Neural-network predictions

1. Ni(110) slab (Im-3m): ML-RPBE RPBE-calculated adsorption energy E_ads for COOH -0.77 eV
2. Cu31Pd12Si21Sr2(001) slab (P1): an ML model of the study of adsorption in HSE06 (starting from r2SCAN's structures) adsorption energy E_ads of NH3 calculated with the HSE06 hybrid functional -0.94 eV
3. BO3Ti4(10-11) slab (R-3m): ML-r²SCAN r2SCAN-calculated adsorption energy E_ads for NH3 -1.28 eV
4. Au2Ga3(10-13) slab (P-3m1): ML-BEEF-vdW, on RPBE's structures BEEF-vdW-computed energy of adsorption for CO -0.21 eV
5. B2MnV(011) slab (Amm2): ML-r²SCAN meta-GGA (r2SCAN) adsorption energy for *F -1.67 eV
6. TlVNi3SnP4 (Cmc21), (131) surface: ML-RPBE energy of hydrogen adsorption with the revised Perdew–Burke–Ernzerhof (RPBE) functional -0.22 eV
7. NbIr2Cu (I4/mmm), (103) surface: ML-RPBE RPBE-calculated adsorption energy E_ads for OOH 2.61 eV
8. Cu2GeTeSe2 (Imm2), (101) surface: ML-RPBE energy of oxygen adsorption with the revised Perdew–Burke–Ernzerhof (RPBE) functional 1.43 eV
9. Na4SiS4 (P-421c), (101) surface: an ML model of the study of adsorption in HSE06 (starting from r2SCAN+rVV10's structures) HSE06 adsorption energy of S 0.51 eV
10. Ni5Be4P (Cmmm), (010) surface: ML-RPBE energy of sulfur adsorption with the revised Perdew–Burke–Ernzerhof (RPBE) functional -0.63 eV
11. LiO2Pd(10-2) slab (P2/m): ML-r²SCAN r2SCAN-calculated adsorption energy E_ads for OOH 3.84 eV
12. Co3Nb2Sc(112) slab (P4/mmm): an ML model of the study of adsorption in HSE06 (starting from r2SCAN's structures) adsorption energy E_ads of CO calculated with the HSE06 hybrid functional -2.69 eV
13. Ce6Mg23P(311) slab (Fm-3m): an ML model of the study of adsorption in HSE06 (starting from r2SCAN's structures) HSE06 adsorption energy of N -2.21 eV
14. Al2O6Ru(110) slab (P42/mnm): ML-RPBE energy of chlorine adsorption with the revised Perdew–Burke–Ernzerhof (RPBE) functional 0.50 eV
15. GaHf12Ta6V15Y2(100) slab (P-4m2): ML-RPBE RPBE-calculated adsorption energy E_ads for OH -2.13 eV
16. CaCo2LaY2(11-20) slab (P63/mmc): an ML model of the study of adsorption in HSE06+D4 (starting from r2SCAN+rVV10's structures) energy of adsorption of sulfur from D4-corrected HSE06 -3.61 eV